| formula | symmetry | theory | result |
|---|---|---|---|
| Li5Fe3O8 | Cmc21 | ML-r2SCAN | ε_∞ (r2SCAN) 6.32 |
| CsCaH3 | Pm-3m | ML-r2SCAN | clamped-ion dielectric permittivity ε(∞) 3.18 |
| Hf6Zr3IrN14 | R3 | ML-r2SCAN | ε_∞ (r2SCAN) 12.2 |
| Al3GdO6 | P31m | ML-HSE06 | clamped-ion dielectric permittivity ε(∞) 3.26 |